Crystal & Symmetry & Method & Remark & Result \\
\hline
Mg(0001) on TiO2(101) (anatase structure) & - & ML-r2SCAN+rVV10 & this method failed a lab check & work of separation 1.11 J/m^2 \\
amorphous In56Zn26Ga18 oxide & - & ML-r2SCAN+rVV10 & a learned potential made the glass & formation energy per atom -1.76 eV atom⁻¹ \\
Fe$_4$Ra$_3$O$_9$ & R32 & ML-r2SCAN0 & without LO-TO splitting & maximum zone-center phonon frequency (no LO-TO splitting) 739 1/cm \\
InAs$_{0.3125}$P$_{0.6875}$/Al$_{0.4375}$Ga$_{0.5625}$As$_{0.4375}$P$_{0.5}$Sb$_{0.0625}$, pseudomorphic on InP(001) & - & ML-HSE06 + spin-orbit coupling & this method failed a lab check & VBM of InAs$_{0.3125}$P$_{0.6875}$ relative to Al$_{0.4375}$Ga$_{0.5625}$As$_{0.4375}$P$_{0.5}$Sb$_{0.0625}$ -0.15 eV \\